These calculated values have been blurred a little, so none is exact

Formula & Symmetry & System & Method & Remark & Result \\
\hline
SnO & P4/nmm & Pd migration by the interstitial mechanism, tetragonal, charge 0 & approximate r2SCAN & - & migration barrier within the (0 0 1) plane 0.08 eV \\
rock-salt TaC & - & zirconium–vacancy pair moving on the tantalum sublattice & approximate r2SCAN & - & barrier to long-range migration in three dimensions 5.39 eV \\
ordered ferroelectric Hf$_{0.5}$Zr$_{0.5}$O$_2$ & - & Pd$_\text{i}$ migration, +2 charge state & approximate HSE06 & - & migration energy (E$_m$) parallel to [1 0 0] 1.93 eV \\
monoclinic ZrO$_2$ & - & Ca$_\text{i}$ migration, +2 charge state & approximate r2SCAN & - & migration barrier within the ($\bar{1}$ 0 2) plane 2.02 eV \\
fluorite-type CaF$_2$ & - & S$_\text{i}$ migration, +2 charge state & approximate r2SCAN & - & barrier to long-range migration in three dimensions 1.17 eV \\
zinc-blende GaP & - & Al$_\text{i}$ migration, +1 charge state & approximate r2SCAN & - & barrier to long-range migration in three dimensions 0.91 eV \\
α-quartz SiO$_2$ & - & Ar$_\text{i}$ migration, neutral & approximate r2SCAN & - & migration energy (E$_m$) parallel to [0 0 1] 0.03 eV \\
hexagonal La$_2$O$_3$ & - & magnesium–vacancy pair moving on the lanthanum sublattice, -4 charge state & approximate r2SCAN & The guest and the vacancy have formal charges of one sign, so they may repel, and be kept together only by the definition & migration barrier within the (0 0 1) plane 1.92 eV \\
diamond-cubic Ge & - & Ta$_\text{i}$ migration, +2 charge state, unpaired electrons: 3 & approximate HSE06 & - & barrier to long-range migration in three dimensions 1.42 eV \\
ZnS & F-43m & Ga migration by the vacancy mechanism, zinc-blende, on Zn's site, paired with a vacancy of Zn, charge -1 & approximate r2SCAN & - & barrier to long-range migration in three dimensions 1.28 eV \\
bixbyite Y$_2$O$_3$ & - & P$_\text{i}$ migration, -1 charge state & approximate r2SCAN & - & barrier to long-range migration in three dimensions 1.11 eV \\
polar orthorhombic HfO$_2$ & - & As$_\text{i}$ migration, +5 charge state & approximate HSE06 & - & migration energy (E$_m$) parallel to [0 0 1] 2.25 eV \\
orthorhombic Si$_2$N$_2$O & - & Cu$_\text{i}$ migration, neutral, unpaired electrons: 1 & approximate r2SCAN & - & migration energy (E$_m$) parallel to [0 0 1] 0.29 eV \\
hexagonal BN & - & Si$_\text{i}$ migration, neutral, unpaired electrons: 2 & approximate r2SCAN & - & migration barrier within the (0 0 1) plane 0.58 eV \\
bixbyite Sc$_2$O$_3$ & - & nitrogen–vacancy pair moving on the oxygen sublattice, -1 charge state & approximate r2SCAN & - & barrier to long-range migration in three dimensions 2.55 eV \\
rutile TiO$_2$ & - & Mo$_\text{i}$ migration, +6 charge state & approximate HSE06 & r2SCAN's barrier changed by +0.97 eV from the smaller supercell to the larger, so it may not be converged in the cell's size & migration energy (E$_m$) parallel to [1 $\bar{1}$ 0] 1.32 eV \\
zircon-type ZrSiO$_4$ & - & Cl$_\text{i}$ migration, +1 charge state & approximate r2SCAN & - & migration energy (E$_m$) parallel to [0 0 1] 0.17 eV \\
Si3N4 & P63/m & Be migration by the interstitial mechanism, β-phase, charge +2 & approximate HSE06 & - & migration energy (E$_m$) parallel to [0 0 1] 0.39 eV \\
zinc-blende ZnSe & - & In$_\text{i}$ migration, +1 charge state & approximate r2SCAN & - & barrier to long-range migration in three dimensions 0.04 eV \\
β-Ga$_2$O$_3$ & - & He$_\text{i}$ migration, neutral & approximate r2SCAN & - & migration energy (E$_m$) parallel to [0 1 0] 0.7 eV \\
corundum Al$_2$O$_3$ & - & magnesium–vacancy pair moving on the aluminum sublattice, -4 charge state & approximate HSE06 & 1 of the search's elastic bands or relaxations gave no result, which could hide a lower path; The guest and the vacancy have formal charges of one sign, so they may repel, and be kept together only by the definition & migration barrier within the (0 0 1) plane 2.51 eV \\
zinc-blende AlAs & - & Ca$_\text{i}$ migration, +2 charge state & approximate HSE06 & - & barrier to long-range migration in three dimensions 1.45 eV \\
fcc Ir & - & molybdenum–vacancy pair moving on the iridium sublattice & approximate r2SCAN & - & barrier to long-range migration in three dimensions 3.24 eV \\
bulk 2H-WSe$_2$ & - & Ni$_\text{i}$ migration, neutral & approximate r2SCAN & - & migration barrier within the (0 0 1) plane 2 eV \\
hcp Ru & - & N$_\text{i}$ migration & approximate r2SCAN & - & migration energy (E$_m$) parallel to [0 0 1] 1.75 eV \\
hcp Co & - & niobium–vacancy pair moving on the cobalt sublattice & approximate r2SCAN & - & barrier to long-range migration in three dimensions 0.5 eV \\
GaAs & F-43m & Y migration by the vacancy mechanism, zinc-blende, on Ga's site, paired with a vacancy of Ga, charge -3 & approximate r2SCAN & - & barrier to long-range migration in three dimensions 1.61 eV \\
zinc-blende InP & - & zirconium–vacancy pair moving on the indium sublattice, -2 charge state & approximate r2SCAN & - & barrier to long-range migration in three dimensions 2.08 eV \\
ordered zinc-blende Si$_{0.5}$Ge$_{0.5}$ & - & Fe$_\text{i}$ migration, +1 charge state, unpaired electrons: 3 & approximate HSE06 & The search reached its limit of time before it had tried every likely hop, so a lower path is likelier than usual & barrier to long-range migration in three dimensions 0.94 eV \\
4H-SiC & - & tin–vacancy pair moving on the silicon sublattice, -2 charge state, unpaired electrons: 2 & approximate HSE06 & - & migration barrier within the (0 0 1) plane 3.12 eV \\
YF3 & Pnma & Ca migration by the interstitial mechanism, orthorhombic, charge +2 & approximate r2SCAN & - & migration energy (E$_m$) parallel to [0 1 0] 1.3 eV \\
zinc-blende BAs & - & Na$_\text{i}$ migration, +1 charge state & approximate r2SCAN & - & barrier to long-range migration in three dimensions 2.13 eV \\